Output of a DFT surrogate for materials that may not exist (not calculations):

Compound, Symmetry, Theory, me* [m_0]
ScInP₂Se₈, P1̄, ML-r2SCAN+rVV10, 1.00
CoV₃(PO₄)₆, P1, ML-r2SCAN+U, 10.4
K₃(HCl)₂(HSO₄)(SO₄), C2, ML-r2SCAN, 1.05
SrMgSe₃, R3̄, ML-r2SCAN, 0.85